IrSb2O5 in Pmmn / ML-DFT (r2SCAN) / permittivity at 633 nm (ε1): 4.1
orthorhombic La3ZnHf2 in Cmmm / ML-DFT (r2SCAN) / permittivity at 633 nm (ε1): -8.4
monoclinic SnPd2CdSe4 in Cc / ML-r²SCAN+rVV10 / permittivity at 633 nm (ε1): 5.1
La2Ag5Zn2 in P4/mmm / ML-DFT (r2SCAN) / permittivity at 633 nm (ε1): -11.2
Mn2BiP2 in Cmcm / ML-DFT (r2SCAN) / permittivity at 633 nm (ε1): 0.0
rhombohedral Cu6ZnNbSi in R3m / ML-DFT (r2SCAN) / permittivity at 633 nm (ε1): -4.4
tetragonal AuGa7SrO in I4/mmm / ML-DFT (r2SCAN) / permittivity at 633 nm (ε1): -2.7
tetragonal ZnNb in P4/mmm / ML-DFT (r2SCAN) / permittivity at 633 nm (ε1): 3.1